ML estimates (not simulated directly).

We ran ML-DFT-r2SCAN on La6NbTi12 (P2/m) and found that its vibrational free energy at 200 K is -3 meV per atom. We ran ML-r2SCAN+rVV10 on ScSbTePSe (Fmm2) and found that its vibrational free energy at 200 K is 2 meV per atom. When BeZnGe2As4 (I-42m) is calculated with ML-DFT-r2SCAN, the vibrational free energy at 200 K is 22 meV per atom. We ran ML-DFT-r2SCAN on CaAs2S6 (Cmce) and found that its vibrational free energy at 200 K is 18 meV per atom. We ran ML-DFT-r2SCAN on Ba2CdCuS4O16 (C222) and found that its vibrational free energy at 200 K is 73 meV per atom. When AlGe2AsO8 (Immm) is calculated with ML-DFT-r2SCAN, the vibrational free energy at 200 K is 82 meV per atom. When BaSrAuAs (F-43m) is calculated with ML-r2SCAN+rVV10, the vibrational free energy at 200 K is -31 meV per atom. When Sr5TeS4 (C2/m) is calculated with ML-r2SCAN+rVV10, the vibrational free energy at 200 K is 1 meV per atom. When K2NaAlAs2 (Ibam) is calculated with ML-r2SCAN+rVV10, the vibrational free energy at 200 K is 3 meV per atom. When AlGa3P4 (C2/c) is calculated with ML-DFT-r2SCAN, the vibrational free energy at 200 K is 35 meV per atom. We ran ML-DFT-r2SCAN on PbSrCu2O4 (Cmmm) and found that its vibrational free energy at 200 K is 31 meV per atom. We ran ML-DFT-r2SCAN on K6GeAs4Se12 (Pmn2_1) and found that its vibrational free energy at 200 K is -11 meV per atom. We ran ML-DFT-r2SCAN on Ca3Al3SbZr2O14 (P321) and found that its vibrational free energy at 200 K is 63 meV per atom. We ran ML-r2SCAN+rVV10 on ZrTiSe4 (P2/m) and found that its vibrational free energy at 200 K is 2 meV per atom. We ran ML-DFT-r2SCAN on CaO2 (C2/c) and found that its vibrational free energy at 200 K is 54 meV per atom. When Cu3MoO6 (Pa-3) is calculated with ML-DFT-r2SCAN, the vibrational free energy at 200 K is 52 meV per atom.